Estimates, from a fitted model

For each compound: ML-estimated formation enthalpy [eV/atom]; ML-estimated volume per atom [Å³]; ML-estimated bulk modulus B [gigapascals]; ML-estimated Debye temperature [K]; ML-estimated coefficient of thermal conductivity [W/(m K)]
BiAs3O9, -1.38 13.10 74 361 2.44
HClO4 [Pnma], -0.26 12.52 13.2 249 2.01
Zn4B2H6SO13, -1.71 9.57 61 425 1.63
rhodium bromide (RhBr3), -0.59 25.5 23.5 164 1.96
Ca2AgIO6, -1.73 13.31 107 369 1.53
BaHfScPS7, -1.58 23.5 39.6 260 0.88
Sr3Y2Si4N2O11, -3.16 13.67 104 499 2.19
Cs4Br2O, -1.69 41.1 13.8 110 0.51